Output of a DFT surrogate for real and hypothetical materials (not calculations)

Fr2Ba3CeP2O9 in No. 36 / ML-r2SCAN shifted to the HSE06 gap / refractive index at 589 nm (along c): 1.91
Cs3As in P63cm, at 300 K / ML-r2SCAN / isochoric heat capacity: 0.96 MJ/(m³ K)